Properties predicted by machine learning for possibly hypothetical materials:

Compound & Symmetry & Functional & Electron mass (in the ab plane) [m_e] \\
\hline
BaMnF6 & R-3m & ML-r²SCAN+U & 5.5 \\
SnCuPdF6 & P312 & ML-r2SCAN meta-GGA & 4.6 \\
Ni1 O24 Ru4 V6 & R$\bar{3}$ & ML-r²SCAN+U & 6.6 \\
rubidium yttrium telluride RbYTe$_{2}$ & I4/mcm & ML-r²SCAN+rVV10 & 0.59 \\
bismuth lutetium oxide BiLuO$_{3}$ & R3c & ML-r2SCAN meta-GGA & 0.81 \\
melilite-type Sr$_{2}$ZnGe$_{2}$OS$_{6}$ & - & ML-r2SCAN meta-GGA & 0.33 \\
lithium thallium fluoride LiTl$_{2}$F$_{7}$ & R$\bar{3}$m & ML-r2SCAN meta-GGA & 0.52 \\
Rb3Sr3In2FeF18 & P-3m1 & ML-r2SCAN meta-GGA & 42 \\
In1 O8 Rb1 Se2 & P$\bar{3}$ & ML-r2SCAN meta-GGA & 0.54 \\
Ge6 S24 V2 W1 Zn3 & R3 & ML-r²SCAN+U & 7.3 \\
Al1 Ga4 O16 Pt1 Ta3 & P4$_{2}$nm & ML-r2SCAN meta-GGA & 2.23 \\
MgPtTeO6 & P312 & ML-r2SCAN meta-GGA & 1.35 \\
lithium mercury zirconium fluoride Li$_{2}$HgZrF$_{8}$ & I$\bar{4}$ & ML-r2SCAN meta-GGA & 1.02 \\
sodium ruthenium hydride Na$_{6}$RuH$_{12}$ & R$\bar{3}$ & ML-r2SCAN meta-GGA & 2.07 \\
cesium potassium silver phosphide CsKAg$_{4}$P$_{2}$ & I$\bar{4}$m2 & ML-r²SCAN+rVV10 & 0.222 \\
calcium mercury chloride CaHg$_{2}$Cl$_{6}$ & P$\bar{3}$1m & ML-r2SCAN meta-GGA & 0.45 \\
RaGdSi4N7 & P63mc & ML-r2SCAN meta-GGA & 0.46 \\
strontium lanthanum niobium oxide Sr$_{2}$LaNbO$_{6}$ & R$\bar{3}$ & ML-r2SCAN meta-GGA & 1.15 \\
KCuPS4 & I4/mcm & ML-r²SCAN+rVV10 & 5.0 \\
Ba2 O25 Tc7 Th1 Zn7 & R3c & ML-r2SCAN meta-GGA & 6.8 \\
strontium magnesium oxide SrMg$_{2}$O$_{3}$ & P$\bar{3}$m1 & ML-r2SCAN meta-GGA & 0.47 \\
rubidium scandium bromide Rb$_{2}$ScBr$_{5}$ & I4mm & ML-r²SCAN+rVV10 & 3.4 \\
Ba4CaZr5O15 & I-42m & ML-r2SCAN meta-GGA & 0.62 \\
Ba4SnRe2O12 & R-3m & ML-r²SCAN+U & 3.0 \\
Rb2MgZnF6 & R-3m & ML-r2SCAN meta-GGA & 0.51 \\
scandium tin telluride Sc$_{2}$SnTe$_{4}$ & R$\bar{3}$m & ML-r2SCAN meta-GGA & 0.61 \\
MnCoGeO6 & P42nm & ML-r²SCAN+U & 3.8 \\
Ga1 H8 K1 N4 & P4/n & ML-r²SCAN+rVV10 & 0.42 \\
lithium tantalum iodide LiTaI$_{6}$ & P$\bar{3}$1m & ML-r²SCAN+rVV10 & 1.81 \\
K1 Nb1 O6 Te1 & P312 & ML-r2SCAN meta-GGA & 0.54 \\
CoCr7Br12 & R-3 & ML-r²SCAN+rVV10 & 14.1 \\
AgIn3As2Se2 & P-4m2 & ML-r²SCAN+rVV10 & 0.039 \\